# Values estimated by a neural network for known or invented materials (not calculations)

film of RhY on amorphous ZrO2
functional: ML-r2SCAN meta-GGA
remark: a learned potential made the glass
unrelaxed interfacial separation energy per unit area: 3.5 J m⁻²

film of largely disordered HfPt on amorphous ZrO2
functional: ML-r2SCAN meta-GGA
remark: a learned potential made the glass
unrelaxed interfacial separation energy per unit area: 4.5 J m⁻²

film of crystalline Cu3Tc on amorphous HfO2
functional: ML-r2SCAN meta-GGA
remark: a learned potential made the glass
unrelaxed interfacial separation energy per unit area: 1.4 J m⁻²

crystalline Mo3HfC4 on amorphous ZrO2
functional: ML-r2SCAN meta-GGA
remark: a learned potential made the glass
unrelaxed interfacial separation energy per unit area: 1.8 J m⁻²

film of crystalline Hf3NbC4 on amorphous HfO2
functional: ML-r2SCAN meta-GGA
remark: a learned potential made the glass
unrelaxed interfacial separation energy per unit area: 1.9 J m⁻²

film of crystalline Ti3MoC4 on amorphous HfSiO4
functional: ML-r2SCAN meta-GGA
remark: a learned potential made the glass
unrelaxed interfacial separation energy per unit area: 0.9 J m⁻²

film of Tc3Ti on amorphous HfSiO4
functional: ML-r2SCAN meta-GGA
remark: a learned potential made the glass
unrelaxed interfacial separation energy per unit area: 2.0 J m⁻²

film of largely disordered Al3Sc on amorphous ZrO2
functional: ML-r2SCAN meta-GGA
remark: a learned potential made the glass
unrelaxed interfacial separation energy per unit area: 2.7 J m⁻²

film of La3Y on amorphous Al2O3
functional: ML-r2SCAN meta-GGA
remark: a learned potential made the glass
unrelaxed interfacial separation energy per unit area: 3.4 J m⁻²

film of NbSn on amorphous HfO2
functional: ML-r2SCAN meta-GGA
remark: a learned potential made the glass
unrelaxed interfacial separation energy per unit area: 0.6 J m⁻²

Hf3Si on amorphous Al2O3 with 4.5 O/nm² between them
functional: ML-r2SCAN meta-GGA
remark: a learned potential made the glass
unrelaxed interfacial separation energy per unit area: 2.9 J m⁻²

crystalline MoWN2 on amorphous SiO2
functional: ML-r2SCAN meta-GGA
remark: a learned potential made the glass
unrelaxed interfacial separation energy per unit area: 1.1 J m⁻²

film of Cd3Pd on amorphous SiO2
functional: ML-r2SCAN meta-GGA
remark: a learned potential made the glass
unrelaxed interfacial separation energy per unit area: 0.1 J m⁻²

film of Rh3Ti on amorphous Al2O3
functional: ML-r2SCAN meta-GGA
remark: a learned potential made the glass
unrelaxed interfacial separation energy per unit area: 1.8 J m⁻²

film of Y3Ba on amorphous HfO2
functional: ML-r2SCAN meta-GGA
remark: a learned potential made the glass
unrelaxed interfacial separation energy per unit area: 3.1 J m⁻²

film of V3Ir on amorphous Al2O3
functional: ML-r2SCAN meta-GGA
remark: a learned potential made the glass
unrelaxed interfacial separation energy per unit area: 2.7 J m⁻²

film of V3Lu on amorphous HfSiO4
functional: ML-r2SCAN meta-GGA
remark: a learned potential made the glass
unrelaxed interfacial separation energy per unit area: 2.6 J m⁻²

film of Mg3La on amorphous Al2O3
functional: ML-r2SCAN meta-GGA
remark: a learned potential made the glass
unrelaxed interfacial separation energy per unit area: 2.0 J m⁻²

film of Ir3Ru on amorphous HfO2
functional: ML-r2SCAN meta-GGA
remark: a learned potential made the glass
unrelaxed interfacial separation energy per unit area: 2.0 J m⁻²

film of crystalline NbOsN2 on amorphous ZrO2
functional: ML-r2SCAN meta-GGA
remark: a learned potential made the glass
unrelaxed interfacial separation energy per unit area: 2.2 J m⁻²

Os3Cu on amorphous ZrO2
functional: ML-r2SCAN meta-GGA
remark: a learned potential made the glass
unrelaxed interfacial separation energy per unit area: 2.0 J m⁻²

CoY on amorphous HfSiO4
functional: ML-r2SCAN meta-GGA
remark: a learned potential made the glass
unrelaxed interfacial separation energy per unit area: 2.3 J m⁻²

largely disordered NiZr on amorphous Al2O3 with 7 O/nm² between them
functional: ML-r2SCAN meta-GGA
remark: a learned potential made the glass
unrelaxed interfacial separation energy per unit area: 3.1 J m⁻²

film of largely disordered Au3Zr on amorphous Al2O3, interfacial oxygen 7 nm⁻²
functional: ML-r2SCAN meta-GGA
remark: a learned potential made the glass
unrelaxed interfacial separation energy per unit area: 3.7 J m⁻²

film of crystalline Pt3Al on amorphous ZrO2, interfacial oxygen 7 nm⁻²
functional: ML-r2SCAN meta-GGA
remark: a learned potential made the glass
unrelaxed interfacial separation energy per unit area: 3.4 J m⁻²

film of crystalline Nb3Au on amorphous HfO2, interfacial oxygen 2 nm⁻²
functional: ML-r2SCAN meta-GGA
remark: a learned potential made the glass
unrelaxed interfacial separation energy per unit area: 3.2 J m⁻²

film of La3W on amorphous HfO2
functional: ML-r2SCAN meta-GGA
remark: a learned potential made the glass
unrelaxed interfacial separation energy per unit area: 3.0 J m⁻²

crystalline NbWC2 on amorphous Al2O3 with 2 O/nm² between them
functional: ML-r2SCAN meta-GGA
remark: a learned potential made the glass
unrelaxed interfacial separation energy per unit area: 2.4 J m⁻²

film of LuCo on amorphous ZrO2
functional: ML-r2SCAN meta-GGA
remark: a learned potential made the glass
unrelaxed interfacial separation energy per unit area: 3.8 J m⁻²

film of crystalline TaMo on amorphous HfO2, interfacial oxygen 4.5 nm⁻²
functional: ML-r2SCAN meta-GGA
remark: a learned potential made the glass
unrelaxed interfacial separation energy per unit area: 2.9 J m⁻²

film of La3Ti on amorphous Al2O3
functional: ML-r2SCAN meta-GGA
remark: a learned potential made the glass
unrelaxed interfacial separation energy per unit area: 3.3 J m⁻²

Ir3Ta on amorphous ZrO2
functional: ML-r2SCAN meta-GGA
remark: a learned potential made the glass
unrelaxed interfacial separation energy per unit area: 2.7 J m⁻²